These calculated values have been blurred a little, so none is exact

{"compound": "zinc-blende BAs", "system": "interstitial Pd atoms, q = 0", "method": "approximate r2SCAN", "migration enthalpy (in all three dimensions) [eV]": 0.72}
{"compound": "wurtzite AlN", "system": "N interstitial", "method": "approximate HSE06", "charge transition level (+3/+2) below the conduction band minimum [eV]": 5.07}
{"compound": "silicon", "system": "In in place of one Si atom next to interstitial H", "method": "approximate HSE06", "binding energy when E_F lies at the conduction band's bottom [eV]": 0.41}
{"compound": "hexagonal La2O3", "space_group": "P-3m1", "system": "Si_La substitutional defect directly beside Si occupying one La site", "method": "approximate HSE06", "binding energy, neutral complex from neutral partners [eV]": 0.95}
{"compound": "zircon-type HfSiO4", "system": "V_Hf-H_i complex", "method": "approximate HSE06", "remark": "v_Hf–H_i(-5) may not be converged; v_Hf(-4) may not be converged", "energy released by the reaction v_Hf(-4) + H_i(-1) → v_Hf–H_i(-5) [eV]": -0.93}
{"compound": "polar orthorhombic HfO2", "system": "N_O-Sr_Hf pair", "method": "approximate HSE06", "charge-conserving binding energy for N_O(+3) + Sr_Hf(-2) → N_O–Sr_Hf(+1) [eV]": 1.44}
{"compound": "CuAu-I ordered InGaAs2", "space_group": "P-4m2", "system": "Be_Ga-V_Ga pair, an ordered alloy", "method": "approximate HSE06", "remark": "Be_Ga–v_Ga(0) can rearrange into a lower defect; the host may rearrange around Be_Ga–v_Ga(0); Be_Ga–v_Ga(-1) can rearrange into a lower defect; Be_Ga–v_Ga can rearrange into a lower defect", "0/-1 ionization level above the VBM [eV]": 0.5}
{"compound": "fcc Ni", "system": "substitutional W on the Ni sublattice diffusing with a Ni vacancy", "method": "approximate r2SCAN", "migration barrier (in all three dimensions) [eV]": 1.59}